Machine-learning estimates for known or invented materials

SrMg₆Ga₄ (R3); ML-DFT-r2SCAN; CIELAB lightness 87.1
Ba₂MgW₇ (P4̄m2); ML-DFT-r2SCAN; CIELAB lightness 75.9
Nd₁₂Mg₄Ga₈FeCu₃Ir₈ (Amm2); ML-DFT-r2SCAN; CIELAB lightness 78.4
La₂In₃PdSn₂ (P3m1); ML-DFT-r2SCAN; CIELAB lightness 79.9
AgNTe₂ (Cmmm); ML-r2SCAN+rVV10; CIELAB lightness 78.8
La₄Pt₃Au (C2/m); ML-DFT-r2SCAN; CIELAB lightness 71.3
Ni3BRuW4 (R32); ML-DFT-r2SCAN; CIELAB lightness 81.1
Sc4Ni4Al3Sb5 (P-4m2); ML-r2SCAN+rVV10; CIELAB lightness 73.8
ScCu₅Sn₂ (P4/mmm); ML-DFT-r2SCAN; CIELAB lightness 81.6
SrNi₉Al₄ (I4/mcm); ML-DFT-r2SCAN; CIELAB lightness 80.4
Ce₂ScZn₂Ir₂Pt (F4̄3m); ML-DFT-r2SCAN; CIELAB lightness 75.1
La2Mg2Zn4Ni7Pt2 (P6/mmm); ML-DFT-r2SCAN; CIELAB lightness 81.0